According to ML-HSE06, TeNi2O4 in P21 has a formation enthalpy of -1.13 eV atom⁻¹.
According to ML-r²SCAN+rVV10, ArY2Ni2Se2O4 in P4/mmm has a Drude plasma frequency of 2.99 eV.
According to ML-HSE06 + SOC, the MgS/Hg0.0625Cd0.9375S0.8125Se0.0625Te0.125 heterojunction, (001) orientation, at the in-plane lattice constant of InP (remark: this method failed a lab check) has a valence-band edge of MgS above that of Hg0.0625Cd0.9375S0.8125Se0.0625Te0.125 of -1.25 eV.
At the ML-r²SCAN+rVV10 level, bilayer BiS2 (remark: this method failed a lab check) shows a work of adhesion (Wad) of 0.374 J m-2.